Surrogate-model predictions

[ML-predicted r2SCAN+rVV10] film of sodium fluoride (100) on zirconium diselenide (0001): work of separation = 0.2 J/m²
[ML-predicted r2SCAN+rVV10] film of tungsten carbide (10-10) on YRh2 (111): work of separation = 3.9 J/m²
[ML-predicted r2SCAN+rVV10] film of HoHg (111) on molybdenum disilicide (110): work of separation = 2.8 J/m²
[ML-predicted r2SCAN+rVV10] La(001) on MgWO4(010) (wolframite structure) (remark: this method failed a lab check: a work of adhesion's change between two substrates): work of separation = 1.4 J/m²
[ML-predicted r2SCAN+rVV10] film of nickel oxide (100) on potassium magnesium hydride (110): work of separation = 0.7 J/m²
[ML-predicted r2SCAN+rVV10] film of Ta5B6 (010) on TiW (100) [bcc (100)]: work of separation = 5.4 J/m²
[ML-predicted r2SCAN+rVV10] film of technetium (10-10) on niobium diarsenide (20-1): work of separation = 3.6 J/m²
[ML-predicted r2SCAN+rVV10] film of Nb4N5 (100) on titanium disilicide (010) [Fddd]: work of separation = 2.3 J/m²
[ML-predicted r2SCAN+rVV10] film of AuSn4 (001) on nickel carbide (01-12): work of separation = 3.1 J/m²
[ML-predicted r2SCAN+rVV10] Fm-3m DyH2(111) on C2/m NbTe2(20-1): work of separation = 1.4 J/m²
[ML-predicted r2SCAN+rVV10] P-6m2 WN(10-10) on I-42d MgSiAs2(100) (remark: this method failed a lab check: work of separation): work of separation = 1 J/m²
[ML-predicted r2SCAN+rVV10] film of tantalum diantimonide (10-1) on LaZn (100): work of separation = 2.4 J/m²
[ML-predicted r2SCAN+rVV10] I41/amd Sn(101) on I-42d AgAlS2(101) (remark: this method failed a lab check: work of separation): work of separation = 0.8 J/m²
[ML-predicted r2SCAN+rVV10] P-6m2 TaN(11-20) on Fm-3m NdSe(100): work of separation = 2.3 J/m²
[ML-predicted r2SCAN+rVV10] barium fluoride (110)–bismuth (0001) interface (remark: this method failed a lab check: a work of adhesion's change between two substrates): work of separation = 0.2 J/m²
[ML-predicted r2SCAN+rVV10] film of tantalum disilicide (0001) on titanium aluminide (001): work of separation = 4.9 J/m²